ML-DFT (r2SCAN) gives BaSc2Si3O10 (P21/m) a predicted logarithmic volume derivative of the minimum direct bandgap of -4.19 eV. ML-DFT (r2SCAN) predicts that Sr2SnHg2 (C2/c) has an ε′(633 nm) of -5.3.